Rough figures, taken from calculations and perturbed at random.

[approximate r2SCAN+rVV10 with HSE06 band edges] The valence band offset E_v(film) − E_v(substrate) for Si2N2O(110) [Cmc21] on MgNb2O6(010) [Pbcn] is about 1.81 eV.
[approximate r2SCAN+rVV10 with HSE06 band edges] The valence band offset E_v(film) − E_v(substrate) for BN(0001) [P63/mmc] on LaSF(001) [P4/nmm] is 0.01 eV.
For the valence band offset E_v(film) − E_v(substrate) of YTaO4(001) [P2/c] on CaTiO3(010) [Pnma], approximate r2SCAN+rVV10 with HSE06 band edges yields 0.2 eV.
Approximate r2SCAN+rVV10 with HSE06 band edges valence band offset E_v(film) − E_v(substrate) for InSbS3(001) [Pnma] on La2O3(110) [Ia-3]: about 0.47 eV.
In the approximate r2SCAN+rVV10 with HSE06 band edges description of TiS2(0001) [P-3m1] on BaTiSi3O9(0001) [P-6c2], the valence band offset E_v(film) − E_v(substrate) is about 4.07 eV.
The approximate r2SCAN+rVV10 with HSE06 band edges result for the valence band offset E_v(film) − E_v(substrate) of Pnma SnS(100) on C2/m As2Te3(001) is 0.23 eV.
What does approximate r2SCAN+rVV10 with HSE06 band edges give for the valence band offset E_v(film) − E_v(substrate) of GaP(110) [F-43m] on GeO2(10-10) [P3121]? 2.9 eV.
For BiGaO3(001) [Pcca] on Si(110) [Fd-3m], we find the approximate r2SCAN+rVV10 with HSE06 band edges valence band offset E_v(film) − E_v(substrate) to be about -1.7 eV.
Going by approximate r2SCAN+rVV10 with HSE06 band edges, the valence band offset E_v(film) − E_v(substrate) for Pnma LaYO3(100) on Pnma LaScO3(001) should be about -0.15 eV.
Turning to RbSmSe2(10-14) [R-3m] on InGaAs2(100) [P-4m2] [zincblende (110)] (remark: 4f levels left out), the approximate r2SCAN+rVV10 with HSE06 band edges valence band offset E_v(film) − E_v(substrate) amounts to -0.46 eV.
With the approximate r2SCAN+rVV10 with HSE06 band edges functional, the valence band offset E_v(film) − E_v(substrate) for Al2O3(01-12) [R-3c] on SrMoO4(101) [I41/a] works out to about 0.7 eV.
At the approximate r2SCAN+rVV10 with HSE06 band edges level, the valence band offset E_v(film) − E_v(substrate) for BAs(100) [F-43m] on Ag2SiS3(001) [P21/c] is 1.7 eV.
Entry for P-4m2 HgCdTe2(100) [zincblende (110)] on I-42d CdSiAs2(110): approximate r2SCAN+rVV10 with HSE06 band edges valence band offset E_v(film) − E_v(substrate) = about -0.14 eV.
Here the valence band offset E_v(film) − E_v(substrate) for LaN(100) [Fm-3m] on InGaP2(001) [P-4m2] [zincblende (100)] is given by approximate r2SCAN+rVV10 with HSE06 band edges as about -0.9 eV.
The table lists the approximate r2SCAN+rVV10 with HSE06 band edges valence band offset E_v(film) − E_v(substrate) for BaAgP(10-12) [P63/mmc] on NbRuSb(110) [F-43m] as about -0.05 eV.
The value we adopt for the approximate r2SCAN+rVV10 with HSE06 band edges valence band offset E_v(film) − E_v(substrate) of I41/a SrWO4(001) on F-43m AlP(100) is -3.34 eV.
Property: valence band offset E_v(film) − E_v(substrate); system: ZnSe(110) [F-43m] on Si3N4(10-10) [P63/m]; approximate r2SCAN+rVV10 with HSE06 band edges value: 0.38 eV.
